Neural-network predictions for real and hypothetical materials:

formula & symmetry & case & theory & remark & result \\
\hline
amorphous Si0.7Al0.3O1.85 on 4H-SiC & - & - & ML-r²SCAN with hybrid band edges & a learned potential made the glass; this method failed a lab check & band offset CBM(insulator) − CBM(semiconductor) 2.37 eV \\
Ta & Im-3m & dilute Bi solute & ML-DFT (r2SCAN) & - & heat of solution with respect to the pure elemental solute 0.73 eV \\